These calculated values have been blurred a little, so none is exact

| crystal | system | theory | ε(+/2+) − Ev [eV] |
|---|---|---|---|
| α-Ge | defect pair of a substitutional arsenic impurity and a substitutional phosphorus impurity (As(Ge)–P(Ge)) | approximate HSE06 | 0.01 |